# Surrogate-model predictions for materials that may not exist (not calculations)

With an ML model of a dielectric-dependent hybrid+SOC, we obtain for the junction between β-Al1.25In0.25Ga0.5O3 and β-Al1.5In0.25Ga0.25O3 grown on β-AlIn0.25Ga0.75O3(−201) (remark: this method failed a lab check) a valence band offset Ev(β-Al1.25In0.25Ga0.5O3) − Ev(β-Al1.5In0.25Ga0.25O3) of 0.07 eV.
With an ML model of a dielectric-dependent hybrid+SOC, we obtain for the junction between β-Al0.25In0.25Ga1.5O3 and β-AlInxGa1−xO3 (x = 0.25) grown on β-Ga2O3(010) (remark: this method failed a lab check) a valence band offset Ev(β-Al0.25In0.25Ga1.5O3) − Ev(β-AlIn0.25Ga0.75O3) of 0.09 eV.
Calculations on the junction between β-(AlxGa1−x)2O3 (x = 0.375) and β-Al0.5In0.25Ga1.25O3 grown on β-Al1.25In0.5Ga0.25O3(−201) with an ML model of a dielectric-dependent hybrid+SOC (remark: this method failed a lab check) yield a valence band offset Ev(β-Al0.75Ga1.25O3) − Ev(β-Al0.5In0.25Ga1.25O3) of -0.23 eV.
With an ML model of a dielectric-dependent hybrid+SOC, we obtain for KNb0.5Sb0.5O3/K0.5Na0.5Ta0.5Sb0.5O3 on NaSbO3(001) (remark: this method failed a lab check) a valence band offset Ev(KNb0.5Sb0.5O3) − Ev(K0.5Na0.5Ta0.5Sb0.5O3) of 0.19 eV.